Estimates for ideal, clean interfaces

According to surrogate r2SCAN+rVV10, MgI2(01-11) [P-3m1] with a MoSi2(001) [I4/mmm] overlayer (remark: this method failed a lab check: work of separation) has a work of interfacial separation of 0.47 J m-2.

According to surrogate r2SCAN+rVV10, P6/mmm La10Si8O3(10-10) on Fm-3m Ir(111) has a work of interfacial separation of 3.85 J m-2.

According to surrogate r2SCAN+rVV10, BaI2(001) [Pnma] with an InF3(01-12) [R-3c] overlayer has a work of interfacial separation of 0.68 J m-2.

According to surrogate r2SCAN+rVV10, Ba3MgNb2O9(11-20) [P-3m1] with a ScF3(110) [Pm-3m] overlayer has a work of interfacial separation of 1.85 J m-2.